Predictions of a model fitted to DFT for materials that may not exist

Ca1 Hf1 O9 Si3 [#188] / ML-r²SCAN / bandgap calculated with spin–orbit coupling (SOC) 5.50 eV
Zn3Se2S [Cc] / ML-r²SCAN / E(VB) − E(VB−1) 0.001 eV
Ir1 O6 Rb1 Te1 [#149] / ML-r2SCAN shifted to the HSE06 gap / direct absorption edge (α = 1 μm⁻¹) 1.60 eV
Mg3SeO6 [R-3], neutral Mg vacancy, Mg-rich / ML-r²SCAN / change in net magnetic moment 1.88 μ_B
Rh6PS3 [P21/m] / ML-r²SCAN / bulk resistivity × electron mean free path 29.6 ×10⁻¹⁶ Ω m²
C1 N2 O1 Sc4 [#139] / ML-r²SCAN / imaginary part of the interband dielectric function at 0.5 eV 8.0
PbCu(SO3)2 [Pnma] / ML-r2SCAN+U shifted to the HSE06 gap / direct absorption edge (α = 1 μm⁻¹) 3.74 eV
AcPS4 [I41/acd] / ML-r²SCAN / energy distance from the lowest conduction band to the next 0.00 eV
C₃H₂RbN₅O₅ [#14] / ML-r2SCAN+rVV10 / cohesive energy 4.52 eV per atom
Ca2 O6 Sm1 Ta1 [#4] / ML-r²SCAN / optical birefringence 0.032
cubic CdS(111)A with a TiN(100) overlayer / ML-r2SCAN+rVV10 with HSE06 band edges (remark: this method failed a lab check) / φBp 2.24 eV
Cd2 O8 Pt3 [#1] / ML-r2SCAN shifted to the HSE06 gap / direct absorption edge (α = 1 μm⁻¹) 3.07 eV
Pd(001) on AlN(10−10) (wurtzite structure) / ML-r2SCAN+rVV10 (remark: this method failed a lab check) / Young contact angle θY 74 degrees
B1 Ga1 H5 N1 O9 P2 [#14] / ML-r2SCAN shifted to the HSE06 gap / ideal PCE at 0.5 μm absorber thickness (direct transitions only) 0.0 %
Ca3Ge9B36C [R3m], neutral Ge vacancy, Ge-rich / ML-r²SCAN / unrelaxed E_form 4.60 eV
Hg2 Mg2 O1 Se3 [#186] / ML-r2SCAN+SOC / linear-in-k valence-band spin-splitting parameter 0.2260 eV Å
film of YCo₅(0001) on 1T'-MoTe₂(001) / ML-r2SCAN+rVV10 / CPD -0.49 eV
InP2Te3 [P-3m1] / ML-r²SCAN / D(EF) 0.276 per eV per atom
a-Ni₀.₇₂Ga₀.₁₂B₀.₁₆ / ML-r²SCAN (remark: a learned potential made the glass) / average bond distance 2.419 Å
C1 Ni1 O5 [#1] / ML-r2SCAN+U+rVV10 and HSE06 / largest squared thickness coupling factor 11.13 %
NiPdF4 [Pnc2] / ML-r2SCAN+U / magnetic moment per atom 0.001 μB/atom
CaNiGe4O10 [P4/ncc], (102) surface / ML-r²SCAN / energy of occupied surface states above the valence band maximum 0.67 eV
As2 Au2 Fe3 [#71] / ML-r²SCAN / speed of sound (longitudinal) 3.64 km s⁻¹
Co4AgGe3 [Pmmm] / ML-r²SCAN / imaginary part of the interband dielectric function at 0.75 eV 34.5
Sr2MnGaS5 [P1] / ML-r²SCAN / energy of the next same-spin conduction band above the lowest conduction band 0.30 eV
Al1 Cu1 Ir1 Ti1 [#108] / ML-r²SCAN / bandgap calculated with spin–orbit coupling (SOC) 0.00 eV
Ca1 O1 Sn1 Y2 [#123] / ML-r2SCAN+rVV10 / Fermi-surface rms average of vF 4.71 ×10⁵ m/s
rutile-type ZnF₂(110)–NiAl(110) interface / ML-r2SCAN+rVV10 (remark: this method failed a lab check) / Young contact angle θY 129 degrees
Ba1 Ge2 Tc2 [#139], neutral Tc monovacancy, under technetium-rich conditions / ML-r²SCAN / unrelaxed E_form 1.16 eV
Fe1 Ga2 O6 Te1 [#146] / ML-r2SCAN+U shifted to the HSE06 gap / RI at 589 nm (polarization ⊥ c) 2.20
cerium ditelluride [#129] / ML-r2SCAN+rVV10 / density ρ 7.07 g/cm³
In1 Ti4 Zn3 [#139] / ML-r²SCAN / formation energy E_f calculated with spin–orbit coupling (SOC) -0.22 eV per atom